Predictions of a model fitted to DFT for real and hypothetical materials.

Calculations on ThO₄Te (space group Pnma, orthorhombic) with ML-r²SCAN (remark: without LO-TO splitting) yield a highest zone-center phonon frequency of 801 cm-1. With ML-HSEsol, we obtain for dolomite-type MgSnB₂O₆ (remark: without LO-TO splitting) a highest zone-center phonon frequency of 1283 cm-1. With ML-r²SCAN, we obtain for TiNa₂SiB₄O₁₁ (space group P1̄, triclinic) (remark: without LO-TO splitting) a highest zone-center phonon frequency of 1447 cm-1. With ML-r²SCAN, we obtain for LaTa2FeSn2Ru2 (space group Amm2) (remark: without LO-TO splitting) a highest zone-center phonon frequency of 261 cm-1.